All values below are estimates from a machine-learned model of what the named method would give, not calculations or measurements. Some random noise has been added.

For a single Sb atom replacing Si at the SiGe3(001) face beneath a layer of amorphous Tm0.7Al0.3O0.91N0.39 (remark: an idealized interface; a learned potential made the glass), the segregation energy (final minus initial energy as the dopant leaves the semiconductor interior for the best interface site) at the surrogate r2SCAN level of theory is -1.6 eV.
The surrogate r2SCAN functional places the interface segregation energy for the Te-on-Si substitution located at the Si(111)/Rh2Si boundary (remark: an idealized interface) at about -2.23 eV.
Estimated dopant segregation energy for the Se-on-Si substitution at the boundary between Si(111) and a film of PtGe (remark: an idealized interface) (surrogate r2SCAN): about -1.0 eV.
According to surrogate r2SCAN, the best-site segregation energy for NbAu2 on Si(001) with Be at a site normally held by Si at the interface (remark: an idealized interface) equals about -1.44 eV.
What does surrogate r2SCAN give for the segregation energy (minimum dopant energy over interface sites minus its energy within the semiconductor) of Nb at an interstitial site at the junction of La (fcc) and Si(111) (remark: an idealized interface)? about -2.10 eV.
Note that the surrogate r2SCAN segregation energy for the amorphous Ta0.7La0.3O2.2/Si(001) heterointerface hosting Pt at an interstitial site (remark: an idealized interface; a learned potential made the glass) is -0.4 eV.
For NiSi2 (fluorite type) on SiGe(110) with the C interstitial at the interface (remark: an idealized interface), the surrogate r2SCAN segregation energy (best interface site versus semiconductor bulk, negative values favour pile-up) is -0.6 eV.
Applied to Ir2Si on SiGe(110) with the S_Si substitutional defect at the interface (remark: an idealized interface), surrogate r2SCAN gives the dopant segregation energy (positive if the dopant prefers the semiconductor interior to every interface site) as -1.71 eV.
The predicted interfacial dopant segregation energy for a single N interstitial at the plane of contact between RhGe and Ge(001) (remark: an idealized interface), using surrogate r2SCAN, is -2.3 eV.
In the surrogate r2SCAN description of an extra O atom between lattice sites in the interfacial region of Hf2Si/Ge(001) (remark: an idealized interface), the best-site segregation energy (interface minus semiconductor interior) is -2.2 eV.
Evaluating the minimum segregation energy (interface minus semiconductor interior, at the most favourable site) for the As_Ge substitutional defect at the Pd2Ge/Ge(111) interface (remark: an idealized interface) with surrogate r2SCAN gives -1.1 eV.
